Formula  Space group  Method  DOS at the Fermi level (SOC included) [per eV per atom]
Mn2SnGeMo  #143  ML-r²SCAN  0.520